amorphous 34.8La₂O₃·51.9SiO₂·13.3Al₂O₃
functional: ML-r2SCAN+rVV10
remark: a learned potential made the glass
density: 4.65 g/cm³

triclinic As₇PO₂₀ in P1
functional: ML-DFT (r2SCAN)
predicted band gap: 2.16 eV